Estimated by a model fitted to DFT

compound; method; remark; interfacial work of separation [J m-2]
Al(111) bonded to MgB2(10−11); surrogate r2SCAN+rVV10; this method has passed no lab check, and failed one on pairs that react; 2.1
I4/mmm Pt2Si(112) covered by P4/mmm MnPd(110); surrogate r2SCAN+rVV10; -; 3.3
I4mm Pb2ZrTiO6(100) [perovskite (110)] on Pnma CaZrO3(001); surrogate r2SCAN+rVV10; -; 2.4
Fm-3m Co2FeSi(100) covered by I4/mcm Ta2B(001); surrogate r2SCAN+rVV10; -; 5.5
Pnma GeS(100) covered by Pm-3m LaPb3(100); surrogate r2SCAN+rVV10; this method failed a lab check: work of separation; 0.9
Im-3m Nb(100) on R-3m KErTe2(10-11); surrogate r2SCAN+rVV10; this method failed a lab check: work of separation; 1.3
Fm-3m LaTe(100) covered by Fd-3m LiZn(110); surrogate r2SCAN+rVV10; -; 1
Fm-3m Al(100) covered by P21/m Ta2Se3(10-1); surrogate r2SCAN+rVV10; -; 0.7
Fm-3m NiSi2(110) covered by P4/mmm TiAl(001); surrogate r2SCAN+rVV10; -; 4.1
P63/mmc Os(10-10) covered by Pm-3m ScPt(111); surrogate r2SCAN+rVV10; -; 4
Fm-3m KI(100) covered by Pm-3m Pd3Sn(100); surrogate r2SCAN+rVV10; this method failed a lab check: work of separation; 0.8
C2/m TaTe2(20-1) covered by P63/mmc Ta2GaC(0001); surrogate r2SCAN+rVV10; -; 1.8
Fm-3m Co2MnSi(110) on R3c BiAlO3(11-20); surrogate r2SCAN+rVV10; this method failed a lab check: work of separation; 1.8
P63/mmc InGaO3(10-10) covered by P6/mmm YB2(10-10); surrogate r2SCAN+rVV10; this method failed a lab check: work of separation; 2.8
Pm-3m LuMg(110) covered by Cmcm ZrSi2(010); surrogate r2SCAN+rVV10; -; 3.3
Fddd TiGe2(001) covered by P4/mmm NbRu(110); surrogate r2SCAN+rVV10; -; 3.9
P-3m1 Ni2In3(01-11) covered by Fm-3m TaN(100); surrogate r2SCAN+rVV10; -; 1.7
P2/c ScTaO4(010) covered by Cmc21 MoP2(010); surrogate r2SCAN+rVV10; this method failed a lab check: work of separation; 0.5
P42/mnm RuO2(100) on I41md TaAs(001); surrogate r2SCAN+rVV10; -; 4.7
P6/mmm LaGa2(0001) covered by P63/mmc Ta3AlC2(0001); surrogate r2SCAN+rVV10; -; 3.7
R-3m Y2C(0001) covered by Pm-3n Mo3Si(111); surrogate r2SCAN+rVV10; -; 3.1
P6/mmm FeSn(20-21) covered by Pm-3n Nb3Ge(100); surrogate r2SCAN+rVV10; -; 3.2
Fm-3m Au(100) on Pnma Ca3SiO(100); surrogate r2SCAN+rVV10; this method failed a lab check: work of separation; 2.1
Cmcm ZrSi(010) covered by C2/m TaAs2(20-1); surrogate r2SCAN+rVV10; -; 1.9
P4/mbm YB4(100) on Pm-3m HoRh(111); surrogate r2SCAN+rVV10; -; 3.2
Hf(0001) on CaCO3(10−14) (calcite structure); surrogate r2SCAN+rVV10; this method failed a lab check: a work of adhesion's change between two substrates; 1
Fm-3m SrO(100) covered by I4/mcm Ni2B(211); surrogate r2SCAN+rVV10; this method failed a lab check: work of separation; 1.1
Pnma Cr3C2(001) covered by Fd-3m MgCu2(100); surrogate r2SCAN+rVV10; -; 3.1
Pnma Ir3Si4(100) on Fd-3m C(100); surrogate r2SCAN+rVV10; this method failed a lab check: work of separation; 4.6
I-43d Bi4Si3O12(100) covered by I4/mmm TaNi2(112); surrogate r2SCAN+rVV10; this method failed a lab check: work of separation; 2.6
Im-3m Nb(110) covered by Pm-3m HoMg(110); surrogate r2SCAN+rVV10; -; 2.9
Cmcm HfGe2(010) covered by Fm-3m HfB12(111); surrogate r2SCAN+rVV10; -; 4.1